formula & space group & case & functional & remark & result \\
\hline
Rb$_2$O (111) (Fm$\bar{3}$m) grown on InGaP$_2$ (100) (P$\bar{4}$m2) [zincblende (110)] & - & - & ML-r²SCAN+rVV10 & this method failed a lab check & work of separation 0.34 J/m² \\
film of In (101) on Al$_2$SiO$_5$ (101) & - & - & ML-r²SCAN+rVV10 with HSE06 band edges & - & electron barrier 2.44 eV \\
tin niobate & C2/c & interstitial carbon, defect formation energy minimized over growth conditions & ML-r²SCAN with HSE06 band edges & further charges may be stable & formation energy with Fermi level in mid gap 2.37 eV \\
(111) Ta$_4$InSnC$_2$ surface & P4/m & - & ML-r2SCAN meta-GGA & - & surface energy 1.73 J/m2 \\
AgMg2ScTe4 & I-42m & interstitial Na, in the growth that favours it most & ML-r²SCAN+rVV10 with HSE06 band edges & further charges may be stable & formation energy with Fermi level in mid gap 0.92 eV \\
crystalline BaW on amorphous Al2O3 & - & - & ML-r2SCAN meta-GGA & a learned potential made the glass & unrelaxed work of separation 2.41 J/m² \\
CuS/GaP (110) Schottky junction & - & - & ML-r2SCAN meta-GGA & - & interface energy 0.46 J/m² \\
Pb5Zr4TiO15 & P1 & at 300 K & ML-r2SCAN meta-GGA & - & isotopically pure lattice thermal conductivity 1.34 W/(m K) \\
Sn$_{0.03125}$Si$_{0.96875}$/Ge$_{0.75}$Si$_{0.25}$ heterojunction on a (110) Si substrate & - & - & ML-HSE06 with spin–orbit coupling & this method failed a lab check & electron barrier from the first layer into the second 0.15 eV \\
Ge$_4$O$_7$ & P1 & - & ML-r²SCAN+U & without LO-TO splitting & highest zone-center phonon frequency 913 cm-1 \\
Ir (111)/monolayer HfSe$_2$ junction & - & - & ML-r²SCAN+rVV10 with HSE06 band edges & this method failed a lab check & electron barrier 0.43 eV \\
film of K (110) on β-gallia-type Ga$_2$O$_3$ (010) & - & - & ML-r²SCAN+rVV10 with HSE06 band edges & - & electron barrier 0.51 eV \\
Tl2TeI2Cl4 & I4/mmm & - & ML-r²SCAN+rVV10 & - & formation energy -0.80 eV/atom \\
Bi(IO3)3 & P21/c & temperature: 300 & ML-r2SCAN meta-GGA & - & mean lattice thermal conductivity with one isotope of each element at 300 K by the Boltzmann equation in r2SCAN 0.94 W/(m K) \\
Na4LiCl5 & C2/m & - & ML-r2SCAN meta-GGA & - & static dielectric constant 7.2 \\
Ca$_3$La$_3$Co$_7$Ge$_2$O$_{20}$ & P4mm & calculated at 300 K & ML-r²SCAN+U & - & isotopically pure lattice thermal conductivity 2.93 W/(m K) \\